Estimated by a model fitted to DFT

compound	symmetry	system	method	migration barrier [eV]
GaP	-	migration of the C$_\text{P}$–V$_\text{P}$ pair, charge state +2	surrogate r2SCAN	2.38
ZrO2	P42/nmc	Ag migration by the interstitial mechanism, tetragonal, charge +2	ML-predicted r2SCAN	1.82
GaSb	-	migration of the Sr$_\text{Ga}$–V$_\text{Ga}$ pair, charge state -2	estimated r2SCAN	2.17
wurtzite BeO	#186	C$_\text{i}$ diffusion, charge state 0	ML-estimated r2SCAN	1.7
4H-SiC	#186	migration of the In$_\text{C}$–V$_\text{C}$ pair, charge state -1	surrogate r2SCAN	5.44
zinc blende BAs	#216	migration of the K$_\text{B}$–V$_\text{B}$ pair, charge state +1	estimated r2SCAN	3.39
Ge	-	migration of the Sn$_\text{Ge}$–V$_\text{Ge}$ pair, charge state -2	surrogate r2SCAN	1.15
rutile GeO$_{2}$	#136	Co$_\text{i}$ diffusion, charge state +3	ML-estimated r2SCAN	2.21
ZnTe	-	Pt$_\text{i}$ diffusion, charge state 0	surrogate r2SCAN	0.63
rutile TiO$_{2}$	#136	I$_\text{i}$ diffusion, charge state -1	estimated HSE06	1.15
tetragonal SnO	#129	migration of the C$_\text{O}$–V$_\text{O}$ pair, charge state 0	ML-predicted HSE06	1.5
polar orthorhombic HfO$_{2}$	#29	Co$_\text{i}$ diffusion, charge state +1	ML-r2SCAN	1.98